Output of a DFT surrogate for materials that may not exist:

compound  theory  remark  work of interfacial separation per unit area [J/m2]
Os(0001) in contact with Pd-terminated delafossite-type PdCoO₂(0001)  ML-r2SCAN+rVV10  this method failed a lab check  5.34
Mo(110) in contact with Co2Si-type Ni₂Si(100)  ML-r2SCAN+rVV10  this method failed a lab check  4.44
Au(111) in contact with rock salt-type SrO(110)  ML-r2SCAN+rVV10  this method failed a lab check  1.19
Sb(0001) in contact with rhombohedral perovskite-type LaAlO₃(10−10)  ML-r2SCAN+rVV10  this method failed a lab check  0.34
Zn(0001) on PtSi(210) (MnP structure)  ML-r2SCAN+rVV10  this method failed a lab check  1.69
Sn(100) on Mo2C(110) (ζ-Fe2N structure)  ML-r2SCAN+rVV10  this method failed a lab check  2.80
CuAu(101) in contact with rock salt-type SrO(110)  ML-r2SCAN+rVV10  this method failed a lab check  1.27
TiN(001) in contact with rock salt-type VC(110)  ML-r2SCAN+rVV10  this method failed a lab check  3.04
TiAl(101) in contact with orthorhombic perovskite-type LaInO₃(100)  ML-r2SCAN+rVV10  this method failed a lab check  2.77
Pt(111) in contact with α-MoB-type MoB(112)  ML-r2SCAN+rVV10  this method failed a lab check  4.41
Os(0001) in contact with rutile-type MgF₂(100)  ML-r2SCAN+rVV10  this method failed a lab check  0.45
Al(111) in contact with shcherbinaite-type V₂O₅(001)  ML-r2SCAN+rVV10  this method failed a lab check  2.01
Sb(0001) in contact with rock salt-type TaC(110)  ML-r2SCAN+rVV10  this method failed a lab check  1.72
Cr(110) on Ca-ended CaZrO3(010) (orthorhombic perovskite structure)  ML-r2SCAN+rVV10  this method failed a lab check  1.42
Pb(001) in contact with B-type pentoxide-type Ta₂O₅(111)  ML-r2SCAN+rVV10  this method failed a lab check  0.36
K(110) in contact with β-YF3-type YF₃(010)  ML-r2SCAN+rVV10  this method failed a lab check  0.24
Ce(001) in contact with TiO2-terminated cubic perovskite-type SrTiO₃(001)  ML-r2SCAN+rVV10  this method failed a lab check  2.53
Re(0001) in contact with FeB-type TiSi(110)  ML-r2SCAN+rVV10  this method failed a lab check  4.03
RuAl(110) in contact with FeB-type TiSi(210)  ML-r2SCAN+rVV10  this method failed a lab check  3.83
CuZn(110) in contact with ZrO₂(001) (tetragonal zirconia type)  ML-r2SCAN+rVV10  this method failed a lab check  0.77
Na(110) in contact with rutile-type ZnF₂(110)  ML-r2SCAN+rVV10  this method failed a lab check  1.04
TiN(001) in contact with SrO-terminated cubic perovskite-type SrTiO₃(001)  ML-r2SCAN+rVV10  this method failed a lab check  0.78
Sb(0001) in contact with Ta-terminated 211 MAX-type Ta₂AlC(0001)  ML-r2SCAN+rVV10  this method failed a lab check  2.11
Pd(001) in contact with TiO2-terminated cubic perovskite-type BaTiO₃(001)  ML-r2SCAN+rVV10  this method failed a lab check  1.60
Ir(111) on GaN(11−20) (wurtzite structure)  ML-r2SCAN+rVV10  this method failed a lab check  2.29
Co(0001) on SrVO3(110) (cubic perovskite structure)  ML-r2SCAN+rVV10  this method failed a lab check  1.48
RuAl(110) in contact with K-terminated cubic perovskite-type KMgF₃(001)  ML-r2SCAN+rVV10  this method failed a lab check  0.31
RuAl(110) in contact with olivine-type BeAl₂O₄(101)  ML-r2SCAN+rVV10  this method failed a lab check  1.49
Na(110) in contact with BN(0001) (layered boron nitride type)  ML-r2SCAN+rVV10  this method failed a lab check  0.20
Cu(001) in contact with Ga₂O₃(01−12) (corundum type)  ML-r2SCAN+rVV10  this method failed a lab check  1.52
Zn(0001) in contact with Co2Si-type Ni₂Si(210)  ML-r2SCAN+rVV10  this method failed a lab check  2.22
V(110) in contact with M′-fergusonite-type YTaO₄(010)  ML-r2SCAN+rVV10  this method failed a lab check  2.07